Surrogate-model predictions

* P-4m2 InGaAs2(100) [zincblende (110)] on Cmc21 BaMgF4(010): surrogate r2SCAN+rVV10 ideal work of separation (W_sep) 0.61 J/m²